Learned estimates of DFT results for possibly hypothetical materials

When Na vacancy in CsRbNa2CeS4 in P-1 is calculated with ML-HSE06 (remark: further charges may be stable), the transition level above valence band (0/-1) is 0.7 eV. We ran ML-HSE06 on a Tb-on-Ti substitution in Ti2ON2 in I4/mmm, tetragonal (remark: further charges may be stable; 4f levels left out) and found that its transition level above valence band (0/-1) is 0.1 eV. When Mn replacing Ni (MnNi) in TiAl<sub>3</sub>Si<sub>3</sub>NiN<sub>9</sub> in P-1 is calculated with ML-r2SCAN with HSE06 band edges (remark: further charges may be stable), the transition level above valence band (0/-1) is 2.9 eV. When Eu replacing La (EuLa) in LaSiBO<sub>5</sub> stillwellite in P3<sub>1</sub> is calculated with ML-HSE06 (remark: further charges may be stable), the transition level above valence band (0/-1) is 3.5 eV. We ran ML-r2SCAN+rVV10 with HSE06 band edges on Si replacing Sb (SiSb) in Sb<sub>2</sub>OS<sub>2</sub> in P-1 (remark: further charges may be stable) and found that its transition level above valence band (0/-1) is 1.1 eV. We ran ML-r2SCAN with HSE06 band edges on C on N's site in ScGaN2 in Pmc21 (remark: further charges may be stable) and found that its transition level above valence band (0/-1) is 1.3 eV. We ran ML-DD-RSH-CAM on Nb replacing Mo (NbMo) in MoSe<sub>2</sub> in R3m (remark: further charges may be stable) and found that its transition level above valence band (0/-1) is 0.1 eV. We ran ML-HSE06 on Li replacing Sr (LiSr) in SrCuTeF in P4/nmm (remark: further charges may be stable) and found that its transition level above valence band (0/-1) is 0.0 eV. When a Dy vacancy (VDy) in Dy<sub>3</sub>CoGaS<sub>7</sub> in P6<sub>3</sub> is calculated with ML-HSE06 (remark: further charges may be stable; 4f levels left out), the transition level above valence band (0/-1) is 0.6 eV. We ran ML-HSE06 on Pt replacing vanadium (Pt<sub>V</sub>) in Zn<sub>2</sub>VN<sub>3</sub> in Cmc2<sub>1</sub> (remark: further charges may be stable) and found that its transition level above valence band (0/-1) is 1.8 eV. When Rh replacing Hf (RhHf) in HfZr<sub>3</sub>O<sub>8</sub> in I-42m is calculated with ML-HSE06 (remark: further charges may be stable), the transition level above valence band (0/-1) is 2.0 eV. We ran ML-DD-RSH-CAM on Ge replacing S (GeS) in BaAl<sub>2</sub>S<sub>4</sub> in Cccm (remark: further charges may be stable) and found that its transition level above valence band (0/-1) is 3.5 eV. When Pb on Bi's site in CsKBi2O4 in C2 is calculated with ML-r2SCAN with HSE06 band edges (remark: further charges may be stable), the transition level above valence band (0/-1) is 1.2 eV. When Se replacing Cl (SeCl) in Cs<sub>5</sub>Nb<sub>2</sub>S<sub>4</sub>Cl<sub>9</sub> in Immm is calculated with ML-r2SCAN+rVV10 with HSE06 band edges (remark: further charges may be stable), the transition level above valence band (0/-1) is 1.2 eV. When Eu replacing La (EuLa) in La<sub>2</sub>Zr<sub>2</sub>O<sub>7</sub> in C2/m is calculated with ML-r2SCAN with HSE06 band edges (remark: further charges may be stable), the transition level above valence band (0/-1) is 3.8 eV. We ran ML-HSE06 on the Nb self-interstitial (Nb<sub>i</sub>) in Li<sub>3</sub>NbO<sub>3</sub> in Pmn2<sub>1</sub> (remark: further charges may be stable) and found that its transition level above valence band (0/-1) is 1.8 eV. When Si on Al's site in BaAl4O7 in Pnma is calculated with ML-HSE06 (remark: further charges may be stable), the transition level above valence band (0/-1) is 5.9 eV. We ran ML-DD-RSH-CAM on Li replacing Sr (LiSr) in Sr<sub>3</sub>GaN<sub>3</sub> in P6<sub>3</sub>/m (remark: further charges may be stable) and found that its transition level above valence band (0/-1) is 0.9 eV. When Y replacing Cu (YCu) in Cu<sub>2</sub>O in Pn-3m is calculated with ML-HSE06 (remark: further charges may be stable), the transition level above valence band (0/-1) is 1.9 eV. We ran ML-DD-RSH-CAM on Ge replacing B (GeB) in CsTaB<sub>2</sub>O<sub>6</sub> in Pmn2<sub>1</sub> (remark: further charges may be stable) and found that its transition level above valence band (0/-1) is 4.5 eV. We ran ML-r2SCAN+rVV10 with HSE06 band edges on a Tb-on-Cs antisite (TbCs) in CsLa<sub>6</sub>TbMg<sub>6</sub>ZnTe<sub>18</sub> in P-1 (remark: further charges may be stable; 4f levels left out) and found that its transition level above valence band (0/-1) is 2.1 eV. We ran ML-HSE06 on an O vacancy (VO) in Te<sub>4</sub>Os<sub>2</sub>Pt<sub>3</sub>S<sub>6</sub>O<sub>40</sub> in C2/m (remark: further charges may be stable) and found that its transition level above valence band (0/-1) is 1.7 eV. When P replacing Cr (PCr) in MnCrO<sub>2</sub> in I-42d is calculated with ML-r2SCAN with HSE06 band edges (remark: further charges may be stable), the transition level above valence band (0/-1) is 1.9 eV. When Ca replacing Hf (CaHf) in AgHfGeO<sub>5</sub> in C2/c is calculated with ML-HSE06 (remark: further charges may be stable), the transition level above valence band (0/-1) is 0.6 eV.